Neural-network predictions for known or invented materials:

[ML-r2SCAN] RbNaCoMnSe3 in P21/m: predicted bandgap energy = 0.9 eV